# Predictions of a model fitted to DFT for materials that may not exist

Ba3RaNb8O24 [#227] was studied in ML-DFT (r2SCAN), where its incompressibility equals 153 GPa.
Ca4MnTiO8 [#65] was studied in ML-r2SCAN+U, where its hole mass equals 2.29 mₑ.
Within ML-r2SCAN+U and HSE06, Cs3CoCu2F9 [#2] is found to have a static dielectric constant of 7.0.
Hf2TiNiIr2Al3 [#38] was studied in ML-DFT (r2SCAN), where its predicted band gap equals 0.00 eV.